The numbers that follow are not calculations or measurements: all are machine-learned estimates of what the specified method would give. Some random noise has been added.

We consider Mg(0001) on YSi(010) (CrB structure) with 4.1e14 O atoms per square centimetre between them (remark: this method has passed no lab check, and failed one on pairs that react), for which the ML-estimated r2SCAN+rVV10 interfacial work of separation is 1.3 J/m².
Within ML-estimated r2SCAN+rVV10, the interfacial work of separation for an overlayer of Pd(111) on HfO2(210) (polar orthorhombic hafnia structure) with 4.4e14 atoms/cm² of Cr at the buried interface (remark: this method failed a lab check: a work of adhesion's change between two substrates) comes to 1.58 J/m².
Next is Al3Sc(111) on VSi-ended A15-type V3Si(001) with an amount of H equivalent to 0.45 ML where the two meet (remark: this method has passed no lab check, and failed one on pairs that react), where ML-estimated r2SCAN+rVV10 puts the separation energy per unit area (after relaxation, impurity kept on the side that minimizes the energy) at 2.5 J/m2.
The ML-estimated r2SCAN+rVV10 separation energy per unit area (after relaxation, impurity kept on the side that minimizes the energy) for the Pb(001)/WSi2(110) (molybdenum disilicide structure) boundary decorated with 9.2 atoms/nm² of B (remark: this method has passed no lab check, and failed one on pairs that react) is about 1.1 J/m².
According to ML-estimated r2SCAN, the separation energy per unit area (after relaxation, impurity kept on the side that minimizes the energy) for the Ir(111)/In2O3(0001) (corundum structure) interface with N at 0.31 monolayer coverage (remark: not checked against measurements) equals 0.5 J/m2.
[ML-estimated r2SCAN] The separation energy per unit area (after relaxation, impurity kept on the side that minimizes the energy) for CuZn(110) in contact with MgO(110) (rock salt structure) across an interface containing B impurities at 9.4e14 cm⁻² (remark: not checked against measurements) is 1.8 J/m².
For the Ag(111)-on-Ti-ended Ti5Si3(10-11) (Mn5Si3 structure) interface carrying C at 1/2 monolayer coverage (remark: this method has passed no lab check, and failed one on pairs that react), ML-estimated r2SCAN+rVV10 gives the relaxed film-substrate work of separation as about 1.4 J/m².
Based on ML-estimated r2SCAN, the relaxed adhesion energy (work per area to split the interface, minimized over which surface keeps the impurity) for Tl(0001) on rock salt-type TiC(001) with an amount of Mn equivalent to 1.14 ML trapped beneath the film (remark: not checked against measurements) is estimated at 1.66 J/m².
Estimated relaxed separation energy per unit area for the Ir(111)/ruthenium diboride-type OsB2(110) interface after the addition of 0.55 ML of H (remark: not checked against measurements) (ML-estimated r2SCAN): about 1.5 J/m².
Checked the ML-estimated r2SCAN+rVV10 relaxed separation work (lower of the values for leaving the impurity on the film or on the substrate) for CeO2(111) (fluorite structure) coated with Pt(111), with H at a coverage of 0.54 ML at the boundary (remark: this method failed a lab check: a work of adhesion's change between two substrates) and got 0.92 J/m2.
If you need the relaxed interfacial work of separation for the Pt(111)/β-YF3-type YF3(010) boundary decorated with an amount of O equivalent to 0.73 ML (remark: this method failed a lab check: a work of adhesion's change between two substrates), ML-estimated r2SCAN+rVV10 gives 0.3 J/m².
[ML-estimated r2SCAN+rVV10] The relaxed work of separation (impurity left on the energetically preferred surface) for a film of Pb(111) on V-ended 211 MAX-type V2AlC(0001) with 11.8 B atoms per square nanometre at the interface (remark: this method has passed no lab check, and failed one on pairs that react) is about 1.5 J/m2.
Using ML-estimated r2SCAN+rVV10, we find that the relaxed film-substrate work of separation for an interface holding Mn at a dose of 1.1e15 cm^-2 between Ca(001) and B-ended aluminium diboride-type ZrB2(0001) (remark: this method has passed no lab check, and failed one on pairs that react) is 2.9 J/m².
With ML-estimated r2SCAN, the relaxed separation work (lower of the values for leaving the impurity on the film or on the substrate) for an interface holding 8.1e14 B atoms per square centimetre between Y(0001) and β-YF3-type YF3(010) (remark: not checked against measurements) is about 0.6 J/m².
The ML-estimated r2SCAN+rVV10 work of separation (relaxed separated slabs minus the joined interface, per unit area, with the impurity on its preferred side) for Ag(111) bonded to MoSi2(001) (molybdenum disilicide structure) with H at 6.5 atoms per nm² in between (remark: this method has passed no lab check, and failed one on pairs that react) is 1.5 J/m2.
Evaluating the relaxed work of adhesion for Cu(111) bonded to B-ended aluminium diboride-type TaB2(0001) with N at a dose of 1.1e15 cm^-2 in between (remark: not checked against measurements) with ML-estimated r2SCAN gives 0.3 J/m².
